Estimates for ideal, clean interfaces

- orthorhombic PtO2(010) on top of orthorhombic GeF2(011): estimated r²SCAN+rVV10 work of separation 1.49 J/m²